Estimated by a model fitted to DFT

ML-estimated r2SCAN+rVV10 gives a film of hexagonal GaN(11-20) on Ba<sub>3</sub>GeO(010) a work of separation of 1.1 J/m².